Rough figures, taken from calculations and perturbed at random.

Here the binding energy of the complex for neutral pair from neutral constituents (isolated defects minus complex) for an Al-for-Zn substitution next to a Si-for-Zn substitution in zinc oxide is given by approximate HSE06 as about -1.29 eV.
The approximate HSE06 prediction for the binding energy of the complex for neutral pair from neutral constituents (isolated defects minus complex) of substitutional Ge next to substitutional Sb in silicon is 0.47 eV.
Next is largely disordered Tl3Ag on amorphous ZrO2 (remark: a learned potential made the glass), where approximate r2SCAN puts the work per unit area to separate the interface without relaxation at 0.3 J m-2.
The E_mig for 3D diffusion that approximate r2SCAN assigns to Ni interstitial migration in zinc-blende ZnS (F-43m, #216, q=0) is 0.68 eV.
Going by approximate HSE06, the interstitial site energy in the bulk-like region of Si, referenced to the main interfacial site for an interstitial H atom at the Si0.5Ge0.5-on-Si(110) interface (sheet concentration of 1.19×10¹⁴ atoms/cm²) (remark: the alloy is an ordered stand-in) should be about 0.0 eV.
The approximate dielectric-dependent hybrid + SOC CBO (CaZrO3 relative to PbTiO3) for the PbTiO3/CaZrO3 heterojunction, (001) orientation, at the in-plane lattice constant of PbTiO3 (remark: this method failed a lab check: barrier for electrons) is 2.3 eV.
The approximate r2SCAN (VASP, relaxed, spin orbit: False) functional places the change in electron barrier height (ΔΦB,n) for Sn for Si in the film (site 9, with 6 Ti and 3 Si as neighbours) at a contact of amorphous Ti0.50Si0.50 on Si, sample 1 at 0.0 eV.
Evaluating the energy per unit area to separate the interface into unrelaxed slabs for single-layer SnSe supported on Mo(110) (remark: the sheet didn't stay whole) with approximate r2SCAN+rVV10 gives about 2.79 J m-2.
